Estimates for ideal, clean interfaces

MnSb(10-10) [P63/mmc] on an Ir(110) [Fm-3m] substrate / ML-r2SCAN+rVV10 / work of separation per unit area 3.54 J/m²
TiS2(0001) [P-3m1] on a GaSb(110) [F-43m] substrate / ML-r2SCAN+rVV10 / work of separation per unit area 0.37 J/m²
W(111) [Im-3m] on a Dy(10-10) [P63/mmc] substrate / ML-r2SCAN+rVV10 / work of separation per unit area 3.65 J/m²
Ga(010) on LaInO3(010) (orthorhombic perovskite structure) / ML-r2SCAN+rVV10 (remark: this method failed a lab check: a work of adhesion's change between two substrates) / interface separation energy 2.53 J/m²
Ti3B4(001) [Immm] on a HfSiO4(100) [I41/amd] substrate / ML-r2SCAN+rVV10 (remark: this method failed a lab check: work of separation) / work of separation per unit area 1.5 J/m²
PrCd(111) [Pm-3m] on an YMg(110) [Pm-3m] substrate / ML-r2SCAN+rVV10 / work of separation per unit area 1.78 J/m²
Mo2C(010) [Pbcn] on an AcCl3(10-10) [P63/m] substrate / ML-r2SCAN+rVV10 (remark: this method failed a lab check: work of separation) / work of separation per unit area 1.19 J/m²
Fd-3m ZrMo2(111) on R-3m La2GeI2(0001) / ML-r2SCAN+rVV10 (remark: this method failed a lab check: work of separation) / work of separation per unit area 0.83 J/m²
Fm-3m Pt(111) on Immm CsS(010) / ML-r2SCAN+rVV10 (remark: this method failed a lab check: work of separation) / work of separation per unit area 1.4 J/m²
NbGe2(0001) [P6222] on a SrO(100) [Fm-3m] substrate / ML-r2SCAN+rVV10 (remark: this method failed a lab check: work of separation) / work of separation per unit area 1.01 J/m²
V3Sb(111) [Pm-3n] on a MgCl2(0001) [P-3m1] substrate / ML-r2SCAN+rVV10 (remark: this method failed a lab check: work of separation) / work of separation per unit area 0.45 J/m²
LaZn(110) [Pm-3m] on a SrWO4(001) [I41/a] substrate / ML-r2SCAN+rVV10 (remark: this method failed a lab check: work of separation) / work of separation per unit area 0.95 J/m²
TaP(103) [I41md] on a TaN(100) [Fm-3m] substrate / ML-r2SCAN+rVV10 / work of separation per unit area 2.38 J/m²
P6/mmm CoSn(10-10) on Fm-3m YH2(111) / ML-r2SCAN+rVV10 / work of separation per unit area 2.11 J/m²
K2PtCl4(001) [P4/mmm] on a BeS(100) [F-43m] substrate / ML-r2SCAN+rVV10 / work of separation per unit area 0.55 J/m²
R-3m Ti5Al2C3(0001) on Fm-3m SrO(100) / ML-r2SCAN+rVV10 (remark: this method failed a lab check: work of separation) / work of separation per unit area 0.86 J/m²
Y2Ti2O7(100) [Fd-3m] on a BeO(11-20) [P63mc] substrate / ML-r2SCAN+rVV10 / work of separation per unit area 0.95 J/m²
Ta3Al2C(110) [P4132] on a W5Si3(100) [I4/mcm] substrate / ML-r2SCAN+rVV10 / work of separation per unit area 3.74 J/m²
P63/mmc Ti3SiC2(0001) on Cmcm HfGe2(010) / ML-r2SCAN+rVV10 / work of separation per unit area 4.63 J/m²
Ba2PCl(0001) [R-3m] on a ZrO2(111) [Fm-3m] substrate / ML-r2SCAN+rVV10 / work of separation per unit area 0.43 J/m²
Cr3Si(111) [Pm-3n] on a ZrTe2(0001) [P-3m1] substrate / ML-r2SCAN+rVV10 / work of separation per unit area 1.61 J/m²
YAlO3(100)–Cr(110) interface / ML-r2SCAN+rVV10 (remark: this method failed a lab check: a work of adhesion's change between two substrates) / interface separation energy 2.11 J/m²
Rh(111) [Fm-3m] on a Zr5Ge3(0001) [P63/mcm] substrate / ML-r2SCAN+rVV10 / work of separation per unit area 4.25 J/m²
Fd-3m HfMo2(100) on I41/a BaMoO4(112) / ML-r2SCAN+rVV10 (remark: this method failed a lab check: work of separation) / work of separation per unit area 1.9 J/m²